{"compound": "ruthenium silicide (Ru6Si)", "space_group": "R-3m, #166", "method": "ML-r2SCAN", "optical reflectivity R at 450 nm [%]": 67.9}
{"compound": "Cd2OSe", "space_group": "I-42d, #122", "system": "Cd-site In", "method": "ML-r2SCAN with HSE06 band edges", "remark": "further charges may be stable", "(+1/0) thermodynamic transition level below the conduction band edge [eV]": 0.00}
{"compound": "Mo-Cr compound Mo4Cr", "space_group": "I4/m, #87", "method": "ML-r2SCAN", "B/G": 1.93}
{"compound": "Ca-Ga-Ag-Au compound Ca8GaAg6Au3", "space_group": "P42/mmc, #131", "method": "ML-r2SCAN", "imaginary dielectric function ε_2 (interband only) at 1.5 eV": 12.6}